All values below are estimates from a machine-learned model of what the named method would give, not calculations or measurements. Some random noise has been added.

Going by ML-HSE06, the binding energy (neutral pair relative to its separate neutral parts, positive if bound) for a defect pair in SiGe, ordered as zinc blende (the real alloy is random) with an interstitial Mn atom next to an interstitial Ta atom should be about 1.15 eV.
For a pair of adjacent defects in Ge (Fd-3m) comprising an extra Hf atom between lattice sites and one Au atom in place of a host Ge atom, the defect-pair binding energy (all species neutral, positive for attraction) expected from ML-HSE06 is 2.1 eV.
ML-HSE06 puts the pair binding strength (energy by which the neutral pair lies below its separate neutral constituents) for the Sr_Ge substitutional defect in the first coordination shell of Y substituting for Ge in SiGe (F-43m) at 1.48 eV.
Checked the ML-HSE06 neutral complex binding energy for germanium with the Sn_Ge substitutional defect sitting right next to the La-on-Ge substitution and got about 0.40 eV.
With the ML-HSE06 functional, the interstitial binding energy (relative to the existing neutral cluster and a distant neutral interstitial, positive if bound) for a single H interstitial attached to the vacancy-centred Al4V cluster in Si (Fd-3m) works out to 1.8 eV.
We consider a complex of one vacancy and two P on adjoining lattice sites in Ge (Fd-3m) after capturing W at an interstitial site (remark: all defects neutral), for which the ML-HSE06 interstitial-to-cluster binding energy is 4.0 eV.
ML-HSE06 predicts the capture energy (drop in energy on adding one neutral interstitial to the neutral cluster) for the defect in Ge made by adding a single B interstitial to a vacancy with four Se on neighbouring lattice sites to be 1.7 eV.
For the pair binding energy (neutral charge states, negative if unbound) of one Ta atom in place of a host Si atom and Nb on the Si sublattice side by side in Si, ML-HSE06 yields 2.7 eV.
The pair binding energy (energy of the isolated neutral defects minus that of the neutral pair) that ML-HSE06 assigns to substitutional N on the Si site and a single Bi atom replacing Si side by side in SiGe is 0.89 eV.
Turning to substitutional Al on the Si site in the first coordination shell of a single Cl atom replacing Si in silicon, the ML-HSE06 binding energy (drop in energy from two distant neutral defects to one neutral pair) amounts to about 2.3 eV.
The attachment energy (one extra neutral interstitial joining a neutral cluster, positive if bound) obtained with ML-HSE06 for a dopant-vacancy complex of composition S2V in silicon after capturing interstitial Cu is 2.83 eV.
If you need the cumulative binding energy for the dopant-decorated vacancy BiAl2V in germanium (remark: all defects neutral), ML-HSE06 gives about 2.73 eV.
With exchange and correlation described by ML-HSE06, the pair stabilization energy (energy saved by combining two neutral defects into a neutral complex) for F on the Ge sublattice and a single Au atom replacing Ge on neighbouring sites in SiGe, ordered as zinc blende (the real alloy is random) is 1.7 eV.
